Estimated by a model fitted to DFT

ML-estimated HSE06 hybrid DFT gives the (B_Ge–Cu_Ge) defect complex in germanium-I an Eb (energy cost of separating the pair) for (B_Ge–Cu_Ge) (q = -2) formed from B_Ge (q = -1) + Cu_Ge (q = -1) of -0.29 eV. surrogate HSE06 hybrid DFT predicts that I on Si's site next to interstitial Ni in 4H-SiC (P63mc) has an Eb (energy cost of separating the pair) for Fermi level in the middle of the gap of 0.65 eV. ML-HSE06 hybrid DFT predicts that the (C_O–Li_i) defect complex in baddeleyite (zirconium dioxide) has an Eb (energy cost of separating the pair) for (C_O–Li_i) (q = +7) formed from C_O (q = +6) + Li_i (q = +1) of -0.58 eV. ML-HSE06 hybrid DFT predicts that interstitial Cu next to interstitial F in monoclinic HfO2 (P21/c) has an Eb (energy cost of separating the pair) for (Cu_i–F_i) (q = 0) formed from Cu_i (q = +1) + F_i (q = -1) of 0.64 eV. surrogate HSE06 hybrid DFT predicts that the (I_N–v_N) defect complex in wurtzite aluminum nitride has an Eb (energy cost of separating the pair) for (I_N–v_N) (q = +5) formed from I_N (q = +2) + v_N (q = +3) of -1.58 eV. ML-estimated HSE06 hybrid DFT predicts that Cl on O's site next to Ta on Cu's site in Cu2O (Pn-3m) has an Eb (energy cost of separating the pair) for (Cl_O–Ta_Cu) (q = +1) formed from Cl_O (q = -1) + Ta_Cu (q = +2) of 1.36 eV. ML-predicted HSE06 hybrid DFT gives Mn on Sr's site next to interstitial H in tetragonal SrTiO3 (I4/mcm) an Eb (energy cost of separating the pair) for (Mn_Sr–H_i) (q = +3) formed from Mn_Sr (q = +2) + H_i (q = +1) of 0.31 eV. estimated HSE06 hybrid DFT predicts that the (I_O–W_In) defect complex in bixbyite indium(III) oxide (Ia-3, No. 206) has an Eb (energy cost of separating the pair) for (I_O–W_In) (q = +2) formed from I_O (q = +1) + W_In (q = +3) + 2 e⁻ of -0.48 eV.